Machine-learning estimates, not calculations

formula	space group	case	method	result
rutile GeO2	P42/mnm	Br on O's site next to P on Ge's site	estimated HSE06	binding energy (positive if they attract) (Fermi level at mid-gap) -0.38 eV
wurtzite GaN	P63mc	Mg_Ga-V_Ga pair	estimated HSE06	binding energy of the neutral pair 1.15 eV
4H-SiC	P63mc	complex of substitutional Cl on the C site and Mn occupying one Si site at nearest-neighbour separation	estimated HSE06	binding energy (positive if they attract) (Cl_C(+1) + Mn_Si(-1) → Cl_C–Mn_Si(0)) 1.6 eV
zinc-blende ZnS	-	complex of substitutional beryllium on the zinc sublattice and strontium replacing a zinc atom	estimated HSE06	binding energy (positive if they attract) (Fermi level at mid-gap) 0.3 eV
bixbyite In2O3	Ia-3	Mo replacing an In atom paired with P substituting for O	ML-estimated HSE06	binding energy (positive if they attract) (Fermi level at the conduction band's bottom) 1.3 eV
C-type Y2O3	-	Cu on Y's site next to S on O's site	ML-estimated HSE06	binding energy for all-neutral constituents 2.89 eV
zinc-blende InP	-	Sn at a site normally held by In paired with As at a site normally held by In at nearest-neighbour distance	estimated HSE06	pair binding energy at total charge +2 -0.23 eV
β-Si3N4	-	first-neighbour pair formed by substitutional Cd on the Si site and a single Be atom replacing Si	ML-HSE06	binding energy (positive if they attract) (Be_Si(0) + Cd_Si(+1) → Be_Si–Cd_Si(+1)) 1.26 eV
wurtzite ZnO	-	P on Zn's site next to interstitial Na	ML-HSE06	binding energy (positive if they attract) (Fermi level at the valence band's top) -1.29 eV
α-quartz SiO2	-	Li_Si-Sn_Si complex	ML-predicted HSE06	binding energy (positive if they attract) (Li_Si(+1) + Sn_Si(0) → Li_Si–Sn_Si(+1)) 1.24 eV
zinc-blende AlAs	F-43m	substitutional Ni on the Al sublattice paired with Te in place of one As atom	estimated HSE06	binding energy (positive if they attract) (between neutral defects) 2.13 eV
monoclinic HfO2	P21/c	N_O-V_O complex	surrogate HSE06	reaction energy gain for N_O(+5) + v_O(+2) → N_O–v_O(+7) -1.41 eV
Hf0.5Zr0.5O2 in hafnia's polar orthorhombic form, with Hf and Zr in alternate (001) planes	-	Cu_Zr-K_i pair	ML-HSE06	charge-conserving binding energy for Cu_Zr(-3) + K_i(+1) → Cu_Zr–K_i(-2) 1.43 eV
Si2N2O	Cmc21	substitutional Ga on the Si sublattice beside C substituting for O	ML-estimated HSE06	binding energy of the complex formed via C_O(+1) + Ga_Si(-1) → C_O–Ga_Si(0) 1.49 eV
α-Al2O3	-	interstitial Mn atom next to Be at a site normally held by Al	ML-estimated HSE06	charge-conserving binding energy for Be_Al(0) + Mn_i(+3) → Be_Al–Mn_i(+3) 2.37 eV
diamond cubic Si	Fd-3m	substitutional phosphorus on the silicon sublattice paired with interstitial chromium	ML-HSE06	binding energy of the pair in charge state 0 0.16 eV